the MnPbSb2O8 (010) surface in Cmmm, orthorhombic was studied in ML-DFT-r2SCAN, where its electron work function equals 5.91 eV.
Within ML-DFT-r2SCAN, the Zr3N2 (01-12) surface in R-3m, rhombohedral is found to have an electron work function of 3.12 eV.
Within ML-DFT-r2SCAN, the (010) surface of Mo3Ge2Ga4 in Immm is found to have an electron work function of 4.41 eV.
the Y14TlHg8W7 (112) surface in I4/mmm, tetragonal was studied in ML-DFT-r2SCAN, where its electron work function equals 3.30 eV.
Within ML-r2SCAN+rVV10, the Bi3CdO (110) surface in Pm-3m, cubic is found to have an electron work function of 3.99 eV.
Within ML-DFT-r2SCAN, the Ta4Ti7Nb8B18C4 (001) surface in Pmmn, orthorhombic is found to have an electron work function of 3.78 eV.
Within ML-r2SCAN+rVV10, the Pr2Sb2As5 (0001) surface in P-3m1, trigonal is found to have an electron work function of 5.09 eV.
Within ML-vdW-DF-cx, the Sn3Se2 (01-15) surface in R-3m, rhombohedral is found to have an electron work function of 4.16 eV.
Within ML-DFT-r2SCAN, the Pt5LiSi (001) surface in P4/mmm, tetragonal is found to have an electron work function of 4.97 eV.
Within ML-DFT-r2SCAN, the SrPtGe (100) surface in P213, cubic is found to have an electron work function of 3.31 eV.
Within ML-DFT-PBEsol, the (100) surface of HfNbIn2 in P4/mmm is found to have an electron work function of 4.10 eV.
Within ML-DFT-r2SCAN, the vanadium diarsenide (20-1) surface in C2/m, monoclinic is found to have an electron work function of 5.04 eV.
the Hf3Sb (001) surface in P42/n, tetragonal was studied in ML-DFT-PBEsol, where its electron work function equals 3.98 eV.
the CoInSb (311) surface in F-43m, cubic was studied in ML-DFT-r2SCAN, where its electron work function equals 4.37 eV.
the Se3MgAl (101) surface in Cmcm, orthorhombic was studied in ML-DFT-r2SCAN, where its electron work function equals 5.82 eV.
the Sc4HfZr3 (31-1) surface in C2/m, monoclinic was studied in ML-DFT-r2SCAN, where its electron work function equals 3.62 eV.
the Na2HfTa3N6 (11-20) surface in P63/mcm, hexagonal was studied in ML-DFT-r2SCAN, where its electron work function equals 3.09 eV.
The (112) surface of In2Co3Ni12Mo6Au in Pmmm was studied in ML-DFT-r2SCAN, where its electron work function equals 4.78 eV.
the YCd3 (11-24) surface in P63/mmc, hexagonal was studied in ML-r2SCAN+rVV10, where its electron work function equals 3.94 eV.
Within ML-DFT-r2SCAN, the LaPd2Sn (10-12) surface in P63/mmc, hexagonal is found to have an electron work function of 3.52 eV.
the Y2BiSb (001) surface in P4/mmm, tetragonal was studied in ML-DFT-r2SCAN, where its electron work function equals 4.12 eV.
the LaPdSi (0001) surface in P63/mmc, hexagonal was studied in ML-r2SCAN+rVV10, where its electron work function equals 1.90 eV.
the Ge3Cu (110) surface in Fm-3m, cubic was studied in ML-DFT-r2SCAN, where its electron work function equals 4.62 eV.
the Sc5Pt3 (11-22) surface in P63/mcm, hexagonal was studied in ML-DFT-r2SCAN, where its electron work function equals 3.46 eV.